Ba4Mg3BeSi20B2 [P-4m2] / ML-r2SCAN meta-GGA / E_coh per atom 4.25 eV atom⁻¹
BaNb6Sn [R-3m] / ML-r2SCAN meta-GGA / E_coh per atom 5.42 eV atom⁻¹
C5H4BrN3O2 [Pnma] / ML-r²SCAN+rVV10 / E_coh per atom 4.75 eV atom⁻¹
Ca2SrSn2 [P4/mbm] / ML-r2SCAN meta-GGA / E_coh per atom 3.18 eV atom⁻¹
Sc2NiPdC [P4/mmm] / ML-r2SCAN meta-GGA / E_coh per atom 5.54 eV atom⁻¹
KYGe2O6 [C2/c] / ML-r2SCAN meta-GGA / E_coh per atom 5.46 eV atom⁻¹
TlAlF6 [R-3] / ML-r²SCAN+rVV10 / E_coh per atom 4.33 eV atom⁻¹
LiScSe2 [P-4m2] / ML-r²SCAN+rVV10 / E_coh per atom 4.51 eV atom⁻¹
LaI2Br [Cmcm] / ML-r²SCAN+rVV10 / E_coh per atom 4.08 eV atom⁻¹
Gd3Tl2Pd9Rh3 [P-6] / ML-r2SCAN meta-GGA / E_coh per atom 4.61 eV atom⁻¹
Mg2Zr6TiO5 [P4mm] / ML-r2SCAN meta-GGA / E_coh per atom 6.18 eV atom⁻¹
In4TaN4 [I4/m] / ML-r2SCAN meta-GGA / E_coh per atom 4.31 eV atom⁻¹